* Cs2AcTi2Nb3O15 in P6/mmm: ML-hybrid DFT (HSE06) predicted energy gap 2.48 eV
* Hf5Mg2Se9S3 in Imm2: ML-hybrid DFT (HSE06) predicted energy gap 1.36 eV
* MgAl2GeAs4 in C2/c: ML-G0W0 with spin-orbit coupling predicted energy gap 1.50 eV
* La2HgO4 in Pnma: ML-hybrid DFT (HSE06) predicted energy gap 3.86 eV
* Li4MnO3 in Cc: ML-hybrid DFT (HSE06) predicted energy gap 3.69 eV
* Sr2Mg4CuS7 in R-3m: ML-hybrid DFT (HSE06) predicted energy gap 0.10 eV
* ordered Sr0.5Ca0.5PdO3 in P1: ML-hybrid DFT (HSE06) predicted energy gap 1.92 eV
* NaAc3SiTe3 in I4132: ML-hybrid DFT (HSE06) predicted energy gap 0.69 eV
* RbCaSnCl5 in Cm: ML-hybrid DFT (HSE06) predicted energy gap 3.70 eV
* Mg4Mn3O10 in Cmce: ML-hybrid DFT (HSE06) predicted energy gap 3.53 eV
* Y5ZrGe3Se3 in Cm: ML-hybrid DFT (HSE06) predicted energy gap 0.00 eV
* lutetium oxycarbonate (Lu2O2(CO3)) in C2/c: ML-hybrid DFT (HSE06) predicted energy gap 6.40 eV
* Ca2Zr3O8 in C2/m: ML-DD-RSH-CAM with spin-orbit coupling predicted energy gap 7.08 eV
* SrPdWO6 in Pm: ML-hybrid DFT (HSE06) predicted energy gap 2.21 eV
* HfHo3S6 in C2/m: ML-hybrid DFT (HSE06) (remark: 4f levels left out) predicted energy gap 0.00 eV
* Na3Zr3Mn5Te3Se10 in R-3m: ML-hybrid DFT (HSE06) predicted energy gap 0.13 eV
* Sr2ScCrFeO3 in P4/nmm: ML-hybrid DFT (HSE06) predicted energy gap 0.00 eV
* LaYI2Br4 in Amm2: ML-hybrid DFT (HSE06) predicted energy gap 3.60 eV
* Mg15Te4Se11 in P3m1: ML-hybrid DFT (HSE06) predicted energy gap 1.95 eV
* yttrium iodide (YI3) in Pmmn: ML-hybrid DFT (HSE06) predicted energy gap 3.16 eV
* NaSrTaSeO3 in P6322: ML-HSE06+D3 predicted energy gap 3.88 eV
* C20H12Cd3N14O6 in P-1: ML-hybrid DFT (HSE06) predicted energy gap 4.27 eV
* CoGaP in F-43m: ML-hybrid DFT (HSE06) predicted energy gap 0.00 eV
* Ba4GeI4 in C2/m: ML-G0W0 with spin-orbit coupling predicted energy gap 1.10 eV